| Formula | Space group | Method | Largest thickness coupling k2 [%] |
|---|---|---|---|
| ordered Ba4CdTe0.5Se5S0.5 | P2_1, no. 4 | ML-r2SCAN+rVV10 and r2SCAN | 0.51 |